Values estimated by a neural network for known or invented materials

Task: estimate the ML-HSE06 result for CaCdInFe2I12 in P-1.
Answer: predicted band gap 1.39 eV

Q: What does ML-HSE06 give for rhombohedral CeBiSe₃ in R-3?
A: The predicted band gap is 2.14 eV.

Task: estimate the ML-HSE06 result for AlHfBO5 in P4/nmm.
Answer: predicted band gap 5.89 eV

Task: estimate the ML-HSE06 result for rhombohedral LaCa₃P₃ in R-3.
Answer: predicted band gap 1.94 eV

Task: estimate the ML-HSE06 result for monoclinic La₄Th₄O₁₁(O₂) in Pm.
Answer: predicted band gap 1.14 eV

Q: What does ML-G0W0 with spin-orbit coupling give for monoclinic BaY₂F₈ in C2/m?
A: The predicted band gap is 11.26 eV.

Q: What does ML-HSE06 give for monoclinic MnMoO(PO₄) in C2/c?
A: The predicted band gap is 1.94 eV.

Q: What does ML-HSE06 give for TlSbTe2Se6 in P21?
A: The predicted band gap is 1.20 eV.

Q: What does ML-HSE06 give for tetragonal Pd₄Cu₃Sb in P4/mmm?
A: The predicted band gap is 0.00 eV.

Task: estimate the ML-HSE06 result for hexagonal HgWN₂ in P6₃mc.
Answer: predicted band gap 0.00 eV

Q: What does ML-HSE06 give for orthorhombic Ca₄H₁₂S₃N₃O₁₂ in Aea2?
A: The predicted band gap is 5.83 eV.

Task: estimate the ML-HSE06 result for Sr2Sn in Pnma.
Answer: predicted band gap 0.53 eV

Task: estimate the ML-HSE06 result for triclinic ZnTi₂(PO₄)₃ in P1.
Answer: predicted band gap 1.73 eV

Task: estimate the ML-HSE06 result for BaEr2NiO5 in Immm (remark: 4f levels left out).
Answer: predicted band gap 3.68 eV

Q: What does ML-HSE06 give for orthorhombic BaAgScTe₂Se in Cmcm?
A: The predicted band gap is 1.17 eV.

Task: estimate the ML-HSE06 result for orthorhombic Sc₃InS₆ in Fdd2.
Answer: predicted band gap 2.23 eV

Q: What does ML-HSE06 give for monoclinic Ga₇SGe₈O₂₈ in P2?
A: The predicted band gap is 1.88 eV.

Q: What does ML-HSE06 give for orthorhombic CsBa₄LaIn₄O₁₂ in Cmmm?
A: The predicted band gap is 2.54 eV.

Q: What does ML-HSE06 give for triclinic Ba₂₄AuTa₇O₄₈ in P-1?
A: The predicted band gap is 2.24 eV.

Task: estimate the ML-HSE06 result for monoclinic LiBe₂GaSe₄ in Pc.
Answer: predicted band gap 3.44 eV

Q: What does ML-HSE06 give for monoclinic Mg₂₇MnCo₃Bi₆Te₂₂ in P2/m?
A: The predicted band gap is 0.44 eV.

Q: What does ML-HSE06 give for tetragonal SrCaVNiO₆ in P4?
A: The predicted band gap is 0.16 eV.

Task: estimate the ML-HSE06 result for monoclinic Ru₂OSe₂ in C2/m.
Answer: predicted band gap 0.00 eV

Task: estimate the ML-HSE06 result for hexagonal Sc₁₀InN₇ in P6₃/mmc.
Answer: predicted band gap 0.00 eV

Q: What does ML-HSE06 give for tetragonal Na₄CdO₃ in I-4m2?
A: The predicted band gap is 2.44 eV.

Q: What does ML-HSE06 give for monoclinic Mo₃B₄O₁₅ in Pm?
A: The predicted band gap is 3.77 eV.

Q: What does ML-HSE06 give for RhZr24O47 in P1?
A: The predicted band gap is 2.06 eV.

Q: What does ML-HSE06 give for monoclinic LiTa₃TiB₂N₅ in P2₁/c?
A: The predicted band gap is 0.00 eV.

Task: estimate the ML-DD-r²SCANH with spin-orbit coupling result for WTe8Se7O32 in P1.
Answer: predicted band gap 4.52 eV

Q: What does ML-G0W0 with spin-orbit coupling give for tetragonal Pb₁₆Ti₁₅RuO₄₈ in I4/mmm?
A: The predicted band gap is 1.56 eV.

Q: What does ML-HSE06 give for orthorhombic Fr₂AgSbSe₄ in Fddd?
A: The predicted band gap is 1.89 eV.

Q: What does ML-HSE06 give for CaRhBi2 in I4/mmm?
A: The predicted band gap is 0.00 eV.